crystal & functional & remark & E$_{form}$ [eV/atom] \\
\hline
a-Si–C–N–H (16 at.% Si, 41 at.% C, 17 at.% N and 26 at.% H, 1.848 g/cc) & ML-r2SCAN+rVV10 & a learned potential made the glass & -0.1 \\
a-B$_{71}$C$_{6}$N$_{23}$ (2.500 g/cc) & ML-r2SCAN+rVV10 & a learned potential made the glass & -0.3 \\
B$_{19}$Fe$_{73}$Zr$_{8}$ metallic glass & ML-DFT-r2SCAN & a learned potential made the glass & 0.0 \\
amorphous Bi71Zr27Nb2 oxide & ML-r2SCAN+rVV10 & a learned potential made the glass & -2.1 \\
amorphous In92Cu8 oxide & ML-r2SCAN+rVV10 & a learned potential made the glass & -1.7 \\
a-Al$_{0.35}$Ca$_{0.34}$Si$_{0.31}$O$_{1.485}$ & ML-r2SCAN+rVV10 & a learned potential made the glass & -3.2 \\
a-Zr$_{0.81}$Si$_{0.15}$Hf$_{0.04}$O$_{2}$ & ML-r2SCAN+rVV10 & a learned potential made the glass & -3.6 \\
a-Fe$_{41}$H$_{7}$La$_{32}$N$_{20}$ (2.351 g/cc) & ML-r2SCAN+rVV10 & a learned potential made the glass & -0.3 \\